Approximate values from a learned model for possibly hypothetical materials

When a (01-12)-oriented surface of rhombohedral NaNiO2 (sodium nickel oxide) (space group R-3m, #166) is calculated with ML-RPBE, the E_ads of OH (RPBE) is 1.18 eV.

We ran ML-RPBE on a (001)-oriented surface of tetragonal W7ReGe4 (space group P4mm, #99) and found that its C adsorption energy (RPBE) is 2.30 eV.

We ran ML-RPBE on the (111) surface of Mn3Ge7 (space group Im-3m) and found that its C adsorption energy (RPBE) is 3.16 eV.

When a (110)-oriented surface of tetragonal Mn4C3W (space group P4/mmm, #123) is calculated with an ML model of the study of adsorption in HSE06+D4 (starting from r2SCAN's structures), the E_ads(H) from HSE06+D4 is -0.76 eV.

When a (001)-oriented surface of orthorhombic TiV8 (space group Cmme, #67) is calculated with ML-RPBE, the E_ads of CH3 (RPBE) is -0.05 eV.

We ran an ML model of the study of adsorption in HSE06 (starting from r2SCAN's structures) on a (101)-oriented surface of tetragonal AuInZrS3 (space group P4bm, #100) and found that its HSE06-calculated nitrogen adsorption energy ΔE_N is 1.47 eV.

When a (102)-oriented surface of tetragonal Au3Ti10N9 (space group P4mm, #99) is calculated with ML-BEEF-vdW, on RPBE's structures, the E_ads(H) from BEEF-vdW is -0.50 eV.

We ran ML-RPBE on the (11-21) surface of LaIrAl (space group P-62m) and found that its O adsorption energy (RPBE) is -1.97 eV.

When a (101)-oriented surface of orthorhombic YNi2Ga (space group Pnma, #62) is calculated with ML-RPBE, the O adsorption energy (RPBE) is -1.44 eV.

We ran ML-RPBE on a (10-10)-oriented surface of hexagonal Y6PtBi2 (space group P-62m, #189) and found that its O adsorption energy (RPBE) is -3.57 eV.

When the (001) surface of SrMgNi(PO4)2 (space group P-1) is calculated with an ML model of the study of adsorption in HSE06+D4 (starting from r2SCAN's structures), the E_ads(F) from HSE06+D4 is 1.65 eV.

We ran ML-r²SCAN on the (100) surface of MgZnO2 (space group Pna21) and found that its r²SCAN adsorption energy of NH3 is -1.37 eV.

We ran an ML model of the study of adsorption in HSE06 (starting from r2SCAN's structures) on a (103)-oriented surface of tetragonal Cu5SbP (space group P4/mmm, #123) and found that its HSE06-calculated hydrogen adsorption energy ΔE_H is -0.29 eV.

When a (21-30)-oriented surface of hexagonal Zr6Sn2Si (space group P-62m, #189) is calculated with an ML model of the study of adsorption in HSE06 (starting from r2SCAN's structures), the HSE06-calculated hydrogen adsorption energy ΔE_H is -1.43 eV.

We ran ML-r²SCAN on the (301) surface of YPd2As2 (space group I4/mmm) and found that its r²SCAN adsorption energy of CH3 is 0.70 eV.

We ran ML-r²SCAN on a (211)-oriented surface of monoclinic Mg2TiRuO6 (space group P21/c, #14) and found that its H adsorption energy (r2SCAN) is -1.03 eV.

We ran an ML model of the study of adsorption in HSE06+D4 (starting from r2SCAN's structures) on a (111)-oriented surface of cubic ZnMo3 (space group Pm-3m, #221) and found that its HCOO adsorption energy (HSE06+D4) is -2.76 eV.

We ran ML-r²SCAN on a (116)-oriented surface of tetragonal YBi2 (space group I41/amd, #141) and found that its F adsorption energy (r2SCAN) is -2.06 eV.

We ran ML-r²SCAN on a (210)-oriented surface of cubic ScTiCoNi (space group F-43m, #216) and found that its r²SCAN adsorption energy of H2O is -0.97 eV.

When a (101)-oriented surface of tetragonal Na5C4S2 (space group I4/mmm, #139) is calculated with an ML model of the study of adsorption in HSE06+D4 (starting from r2SCAN's structures), the E_ads(Cl) from HSE06+D4 is -1.36 eV.

When the (103) surface of AlZr2N2 (space group Immm) is calculated with an ML model of the study of adsorption in HSE06+D4 (starting from r2SCAN+rVV10's structures), the E_ads(O) from HSE06+D4 is -2.53 eV.

When the (100) surface of Bi8Sb3AsPd12 (space group Pmc21) is calculated with ML-r²SCAN, the O adsorption energy (r2SCAN) is 1.15 eV.

We ran ML-RPBE on a (001)-oriented surface of tetragonal YTiGe (space group P4/nmm, #129) and found that its E_ads of NH2 (RPBE) is -0.73 eV.

When a (010)-oriented surface of orthorhombic Co3Rh5 (space group Cmmm, #65) is calculated with ML-RPBE, the E_ads of OH (RPBE) is 0.19 eV.

We ran ML-RPBE on a (010)-oriented surface of monoclinic Hf2Re3Si5 (space group C2/c, #15) and found that its C adsorption energy (RPBE) is 1.82 eV.

When a (110)-oriented surface of cubic La2MgSn3 (space group Im-3m, #229) is calculated with ML-r²SCAN, the r²SCAN adsorption energy of OOH is 1.79 eV.

When a (01-12)-oriented surface of rhombohedral La2Pd5Fe12 (space group R-3m, #166) is calculated with an ML model of the study of adsorption in HSE06 (starting from r2SCAN's structures), the HSE06-calculated hydrogen adsorption energy ΔE_H is -0.80 eV.

When a (10-10)-oriented surface of hexagonal HfZrGeC (space group P-6m2, #187) is calculated with ML-r²SCAN, the H adsorption energy (r2SCAN) is -0.15 eV.

When the (001) surface of NaMoN (space group P4/nmm) is calculated with an ML model of the study of adsorption in HSE06+D4 (starting from r2SCAN+rVV10's structures), the CH3 adsorption energy (HSE06+D4) is 0.51 eV.

We ran an ML model of the study of adsorption in HSE06 (starting from r2SCAN+rVV10's structures) on the (101) surface of Cs2PbSi (space group I41/a) and found that its HSE06-calculated hydrogen adsorption energy ΔE_H is -0.01 eV.

When the (110) surface of InGaSe2S (space group Cmc21) is calculated with ML-r²SCAN, the O adsorption energy (r2SCAN) is 1.70 eV.

We ran ML-r²SCAN on a (103)-oriented surface of tetragonal Sc3Ti4N8 (space group I4/mmm, #139) and found that its r²SCAN adsorption energy of H2O is -0.85 eV.